Surrogate-model predictions

A nearest-neighbor pair of interstitial Li and a Hf vacancy in HfO2 (Pca21) was studied in estimated HSE06, where its reaction energy gain for v_Hf(-4) + Li_i(+1) → v_Hf–Li_i(-3) equals 3 eV.